1. AuZnPtLa [R3m, rhombohedral]: ML-DFT (r2SCAN) density of states at the Fermi level 0.437 per eV per atom
2. Y2PS [Pmmn]: ML-r²SCAN+rVV10 resistivity × MFP along the best axis 16.7 ×10⁻¹⁶ Ω m²
3. CuAgZrSi$_3$ [R3m, rhombohedral]: ML-DFT (r2SCAN) largest atomic magnetic moment 0.172 Bohr magnetons
4. Fe$_5$CdSmO$_{10}$ [P2$_1$/c, monoclinic]: ML-DFT (r2SCAN) E(VB) − E(VB−1) 0.009 eV
5. AuSe5 [P63/mmc]: ML-r²SCAN+rVV10 compressional wave velocity 2.83 km s⁻¹
6. CaLa2O4 [Fd-3m]: ML-DFT (r2SCAN) phonon cutoff frequency 541 cm⁻¹
7. Nb$_2$Li$_3$Sr$_4$Na$_3$N$_8$ [P$\bar{1}$, triclinic]: ML-DFT (r2SCAN) compressional wave velocity 5.62 km s⁻¹
8. Ir$_6$GeAu [P4/mmm, tetragonal]: ML-DFT (r2SCAN) imaginary part of the relative permittivity at 633 nm 35.7
9. La2PtAu3 [Pmm2]: ML-DFT (r2SCAN) figure of merit ρ$_{0λ}$ 15.0 ×10⁻¹⁶ Ω m²
10. Al$_6$Ga$_6$SrO$_{19}$ [P6$_3$mc, hexagonal]: ML-hybrid DFT (HSE06) high-frequency polarizability α$_∞$ 33.6 Å³ per formula unit
11. SnNb2O6 [C2/c]: ML-DFT (r2SCAN) estimated V(∂E$_g$^dir/∂V) 2.78 eV